Estimated by a model fitted to DFT

With ML-estimated r²SCAN+rVV10, we obtain for Fm-3m LiI(100) on Pnma MoO3(100) a work of separation of 0.25 J/m².
With ML-estimated r²SCAN+rVV10, we obtain for P6/mmm SrAg5(0001) on Pnna BiNbO4(010) (remark: this method failed a lab check: work of separation) a work of separation of 1.36 J/m².
Calculations on Ir(110) (Fm-3m) covered by Mo2B(001) (I4/mcm) with ML-estimated r²SCAN+rVV10 yield a work of separation of 6.07 J/m².
With ML-estimated r²SCAN+rVV10, we obtain for B-terminated AlB2(0001) (aluminium diboride structure) with a Ca(001) overlayer (remark: this method has passed no lab check, and failed one on pairs that react) a work of separation of 2.8 J/m².
With ML-estimated r²SCAN+rVV10, we obtain for NaMgF3(001) (Pnma) covered by ZrSi2(001) (Cmcm) (remark: this method failed a lab check: work of separation) a work of separation of 0.55 J/m².
Calculations on ZnP2(001) (P43212) covered by Ni2Ge(001) (Pnma) with ML-estimated r²SCAN+rVV10 (remark: this method failed a lab check: work of separation) yield a work of separation of 2.16 J/m².
With ML-estimated r²SCAN+rVV10, we obtain for RuAl(100) (Pm-3m) covered by Nb4N5(001) (I4/m) a work of separation of 3.77 J/m².
Calculations on Sn(100) (I41/amd) covered by Ta2B(101) (I4/mcm) with ML-estimated r²SCAN+rVV10 yield a work of separation of 3.09 J/m².
Calculations on GeO2(110) (P42/mnm) covered by TmTl(110) (Pm-3m) with ML-estimated r²SCAN+rVV10 (remark: this method failed a lab check: work of separation) yield a work of separation of 2.32 J/m².
Calculations on LaRh(010) (Cmcm) covered by Pd3Sn(110) (Pm-3m) with ML-estimated r²SCAN+rVV10 yield a work of separation of 3 J/m².
With ML-estimated r²SCAN+rVV10, we obtain for NbAs(001) (I41md) covered by PtSe2(0001) (P-3m1) a work of separation of 2.29 J/m².
Calculations on Be(10-10) (P63/mmc) covered by LiPb(11-20) (R-3m) with ML-estimated r²SCAN+rVV10 yield a work of separation of 1.63 J/m².
Calculations on Ir3Ge7(100) (Im-3m) covered by CuMnAs(001) (P4/nmm) with ML-estimated r²SCAN+rVV10 yield a work of separation of 2.63 J/m².
Calculations on I4/mcm Ta5Ge3(110) on R-3m KErTe2(10-11) with ML-estimated r²SCAN+rVV10 (remark: this method failed a lab check: work of separation) yield a work of separation of 1.34 J/m².
Calculations on TiTe2(0001) (P-3m1) covered by Zr5Al3C(10-11) (P63/mcm) with ML-estimated r²SCAN+rVV10 yield a work of separation of 1.46 J/m².
With ML-estimated r²SCAN+rVV10, we obtain for BeTe(100) (F-43m) covered by MoSe2(0001) (P63/mmc) a work of separation of 0.31 J/m².
Calculations on Fm-3m Pd(100) on Fd-3m MgAl2O4(110) with ML-estimated r²SCAN+rVV10 (remark: this method failed a lab check: work of separation) yield a work of separation of 1.37 J/m².
With ML-estimated r²SCAN+rVV10, we obtain for Sn(101) (I41/amd) covered by NbAs(101) (I41md) a work of separation of 1.74 J/m².
Calculations on P6/mmm YB2(10-11) on Pnnm CuSe2(010) with ML-estimated r²SCAN+rVV10 yield a work of separation of 2.41 J/m².
With ML-estimated r²SCAN+rVV10, we obtain for CaI2(0001) (P-3m1) covered by LiBr(100) (Fm-3m) a work of separation of 0.18 J/m².
With ML-estimated r²SCAN+rVV10, we obtain for Al(111) (Fm-3m) covered by Pt3Si(11-1) (C2/m) a work of separation of 3.74 J/m².
With ML-estimated r²SCAN+rVV10, we obtain for NiAl(110) (Pm-3m) covered by HfH2(101) (I4/mmm) a work of separation of 2.55 J/m².
With ML-estimated r²SCAN+rVV10, we obtain for YSi2(11-20) (P6/mmm) covered by CrB(010) (Cmcm) a work of separation of 3.38 J/m².
With ML-estimated r²SCAN+rVV10, we obtain for ZrMo2(110) (Fd-3m) covered by LaMg3(100) (Fm-3m) a work of separation of 2.68 J/m².
Calculations on ZrRu(100) (Pm-3m) covered by NiSi2(111) (Fm-3m) with ML-estimated r²SCAN+rVV10 yield a work of separation of 4.57 J/m².
With ML-estimated r²SCAN+rVV10, we obtain for Zn(0001) (P63/mmc) covered by V3Si(100) (Pm-3n) a work of separation of 2.89 J/m².
Calculations on Fm-3m MgSe(100) on P3121 Se(10-10) with ML-estimated r²SCAN+rVV10 yield a work of separation of 0.25 J/m².
With ML-estimated r²SCAN+rVV10, we obtain for CoAsS(100) (Pca21) covered by CaO(100) (Fm-3m) a work of separation of 0.56 J/m².
With ML-estimated r²SCAN+rVV10, we obtain for InP(110) (F-43m) covered by BaAgP(10-10) (P63/mmc) a work of separation of 0.75 J/m².
Calculations on Pd7Se2(10-1) (P21/c) covered by NdGa2(10-11) (P6/mmm) with ML-estimated r²SCAN+rVV10 yield a work of separation of 2.98 J/m².
Calculations on W2C(101) (Pbcn) covered by V6Si5(011) (Ibam) with ML-estimated r²SCAN+rVV10 yield a work of separation of 4.83 J/m².
With ML-estimated r²SCAN+rVV10, we obtain for ZrB2(0001) (P6/mmm) covered by TbMg(100) (Pm-3m) a work of separation of 4.04 J/m².